# Output of a DFT surrogate for known or invented materials (not calculations)

When lead calcium bromide (PbCa2Br6) (space group C2/m) is calculated with ML-r2SCAN+rVV10, the effective mass of electrons is 0.85 mₑ.
We ran ML-HSE06+SOC on In0.3125Ga0.6875As/In0.375Al0.625As on GaSb(110) (remark: this method failed a lab check) and found that its VBO (In0.3125Ga0.6875As relative to In0.375Al0.625As) is 0.32 eV.
We ran ML-r2SCAN meta-GGA on crystalline MoV on a SiO2 substrate (remark: a learned potential made the glass) and found that its unrelaxed work of separation is 2.11 J m-2.
When amorphous Sb26Ga12Se62 is calculated with ML-HSE06 hybrid DFT (remark: a learned potential made the glass), the estimated E_gap (excl. tail states) is 1.89 eV.
We ran ML-r2SCAN meta-GGA on the (103) facet of strontium indium molybdenum oxide (Sr2InMoO6) (space group I4/mmm) and found that its surface energy γ is 1.06 J m-2.
We ran ML-r2SCAN meta-GGA on Cs2ZrTe2O6Br2 (space group Cmce) and found that its hole eff. mass is 2.78 mₑ.
When amorphous aluminum titanium oxynitride (Al0.82Ti0.18O0.547N0.696) is calculated with ML-r2SCAN with HSE06's shift (remark: a learned potential made the glass; this method failed a lab check), the estimated E_g (Tauc) is 3.48 eV.
When Zn3Al4Be2Se6S5 (space group P2_1) is calculated with ML-r2SCAN meta-GGA, the mean κ_lat at room temperature with no phonon–isotope scattering (r2SCAN phonon BTE) is 9.6 W/m-K.
When InGaAs (50% In)/AlPSb (43.75% Sb), strained to Si0.75Ge0.25 (001) is calculated with ML-HSE06+SOC (remark: this method failed a lab check), the VBO (In0.5Ga0.5As relative to AlP0.5625Sb0.4375) is 0.18 eV.
We ran ML-r2SCAN+rVV10 with HSE06 band edges on Cd(i) in ordered Mg0.5Cd0.5Se (space group P-4m2) (in the growth that favours it most) (remark: further charges may be stable) and found that its formation energy with the Fermi level at midgap is 1.07 eV.
When the BaSiAs2 (102) surface (space group I-42d) is calculated with ML-r2SCAN+rVV10, the surface energy γ is 0.73 J m-2.
When BaZrO3/Ba0.5Ca0.5Zr0.25Hf0.75O3, strained to NdScO3 (001) is calculated with an ML model of a dielectric-dependent hybrid+SOC (remark: this method failed a lab check), the CBO (Ba0.5Ca0.5Zr0.25Hf0.75O3 relative to BaZrO3) is 0.57 eV.
We ran ML-HSE06+SOC on InGaAs (31.25% In)/Al0.9375Ga0.0625As0.625P0.375, strained to GaAs (001) (remark: this method failed a lab check) and found that its VBO (In0.3125Ga0.6875As relative to Al0.9375Ga0.0625As0.625P0.375) is 0.79 eV.
When GaGeAs (space group P3m1) is calculated with ML-HSE06 hybrid DFT, the estimated energy gap is 0.82 eV.
We ran ML-r2SCAN+rVV10 on amorphous Y0.6Al0.24Zr0.16O1.58 (remark: a learned potential made the glass) and found that its energy of formation from the elements is -3.68 eV per atom.
We ran ML-r2SCAN+U and HSE06 on tantalum titanium oxide (TaTiO4) (space group P6_222) and found that its high-frequency relative permittivity is 5.28.
When a neutral O vacancy in Cd6GaO8 (space group Fm-3m) (O-rich) is calculated with ML-r2SCAN meta-GGA, the energy of formation is 0.28 eV.
When amorphous Se0.66Sn0.17As0.09Bi0.08 is calculated with ML-r2SCAN+rVV10 (remark: a learned potential made the glass), the energy of formation from the elements is -0.19 eV per atom.
We ran ML-r2SCAN meta-GGA on Cu2Ta3CaTe3S6 (space group P6_3/mcm) and found that its G-modulus is 21.4 GPa.
We ran ML-DD-RSH-CAM on Nb(Al) in aluminium oxide (space group C2/m) (remark: further charges may be stable) and found that its acceptor level (0/-1) above E_v is 7.16 eV.
When dysprosium manganese germanide (DyMn6Ge6) (space group P6/mmm) is calculated with ML-r2SCAN meta-GGA, the plasma energy is 2.01 eV.
When potassium silver aluminum phosphide (K2AgAlP2) (space group Ibam) is calculated with ML-HSE06 hybrid DFT, the estimated energy gap is 1.89 eV.
We ran ML-HSE06 hybrid DFT on Si(Ga) in chalcopyrite lithium selenogallate (remark: further charges may be stable) and found that its acceptor level (0/-1) above E_v is 2.70 eV.
We ran ML-DD-RSH-CAM on Sc(Sr) in strontium indium tantalum oxide (Sr2InTaO6) (space group C2/m) (remark: further charges may be stable) and found that its acceptor level (0/-1) above E_v is 6.19 eV.